Estimates, from a fitted model

# ML-estimated energy of formation [eV/at.]
cesium selenide: -1.32
Br4K2Te: -1.28
Os2Tb: -0.27
Ga3Ru2: -0.41
MgS5Si2: -1.04
Cl5Rb3Zn: -2.07
cubic Na8O6Si (space group F-43m): -2.00
Tb3P4: -1.45
La3Mo4O25Rh3Zr2: -2.48
Al8Ti4Tm: -0.45
Ba5Os2O9: -2.40
SmIn2MnHO5: -2.18
MnGe12: 0.03
IrBr4: -0.32
Ge2Sb2O7: -1.69
CoF8Ga2: -2.72
HoFeS3: -1.45
monoclinic BKTe2 (space group C2/c): -0.40
hexagonal Pd2Y (space group P6_3/mmc): -0.85
FeGe0.05Si0.95: -0.39
Cu8GeTe6: -0.14
AlFeNi2: -0.34
In8O9: -1.67
Zr0.8Hf0.2Br3.23: -1.62
Gd6Co23: -0.18
hexagonal W0.5Mo0.5C1.007 (space group P-6m2): -0.22
Al3O16P4Sm: -3.09
Bi2Se2.11Te0.89: -0.25
CrFO: -2.65
Ca2CdO7Si2: -3.04
GdIrO3: -2.32
CaO22Se6WZr3: -1.97